Surrogate-model predictions

Y(0001) coating on BaO(110)
functional: ML-r2SCAN+rVV10
remark: this method failed a lab check: a work of adhesion's change between two substrates
work of separation: 1.5 J m-2

Y2C(0001) [R-3m] deposited on Ru2Si(100) [Pnma]
functional: ML-r2SCAN+rVV10
work of separation: 3.61 J m-2

Cr5B3(112) [I4/mcm] deposited on AlNbO4(001) [C2/m]
functional: ML-r2SCAN+rVV10
remark: this method failed a lab check: work of separation
work of separation: 1.72 J m-2

Ag(110) [Fm-3m] deposited on ScRh3(100) [Pm-3m]
functional: ML-r2SCAN+rVV10
work of separation: 3.14 J m-2

NbIr3(100) [Pm-3m] deposited on NaYS2(10-14) [R-3m]
functional: ML-r2SCAN+rVV10
remark: this method failed a lab check: work of separation
work of separation: 2.12 J m-2

Y4C5(110) [Pbam] deposited on SrMg(110) [Pm-3m]
functional: ML-r2SCAN+rVV10
work of separation: 1.51 J m-2

Co2Si(100) [Pnma] deposited on ZrH2(101) [I4/mmm]
functional: ML-r2SCAN+rVV10
work of separation: 3.33 J m-2

HoTl(100) [Pm-3m] deposited on TbHg(100) [Pm-3m]
functional: ML-r2SCAN+rVV10
work of separation: 3.31 J m-2

Au(111) coating on Ta-terminated Ta2AlC(0001)
functional: ML-r2SCAN+rVV10
remark: this method has passed no lab check, and failed one on pairs that react
work of separation: 3.98 J m-2

PtIn2(110) [Fm-3m] deposited on Ag3Sn(001) [Pmmn]
functional: ML-r2SCAN+rVV10
work of separation: 1.59 J m-2

Ti2AlC(0001) [P6_3/mmc] deposited on HfH2(112) [I4/mmm]
functional: ML-r2SCAN+rVV10
work of separation: 2.89 J m-2

Au(111) [Fm-3m] deposited on CrO2(100) [P4_2/mnm]
functional: ML-r2SCAN+rVV10
work of separation: 0.96 J m-2